A fitted model's guesses for known or invented materials:

- Mn5Cr10Te4Se6O10 in F-43m: ML-r2SCAN and HSE06 electronic dielectric constant 7.62
- K2CaI2Cl2 in I4/mmm: ML-hybrid DFT (HSE06) electronic dielectric constant 2.83